Estimates, from a fitted model

For each compound: ML-estimated Young's modulus [gigapascals]; ML-estimated Debye temperature [K]; ML-estimated indentation hardness [GPa]
CeRu11Ti: 267, 347, 5.4
Nb0.6Mn2.4: 212, 419, 7.8
Ti0.9Al0.1N0.98: 452, 860, 22.7
Zr0.08Ta0.92B2: 546, 667, 26.6
O8Cu5: 144, 463, 7.6
TbReO3: 197, 395, 11.7
Fe2.71Ge1.29Pt0.95: 133, 277, 4.64
cubic CoPt2Sn [Fm-3m, #225]: 157, 246, 3.09
Fe1.02Mo0.8613V0.0087Pd0.11P: 301, 505, 10.9
tetragonal Ge2Pr2Sm [I4/mmm, #139]: 94, 252, 3.38
VSbAu: 96, 208, 3.70
Ti0.885Cr0.1008Mn0.0112O0.0018: 111, 348, 2.97
Cs0.94S0.06: 2.26, 44.8, 0.205
Nb2In0.44Sn0.56C: 228, 396, 3.20
LaTi: 48.2, 193, 1.16
cubic HfO7P2 [Pa-3, #205]: 138, 484, 7.1